Machine-learning estimates, not calculations

* tungstenite (tungsten disulphide) [#194], Sc-vacancy pair (Sc_W–V_W): ML-estimated HSE06 binding energy (positive if they attract) (between neutral defects) 1.12 eV
* diamond cubic silicon [#227], Cr-Si pair (Cr_i–Si_i): ML-estimated HSE06 binding energy (positive if they attract) (between neutral defects) 2.28 eV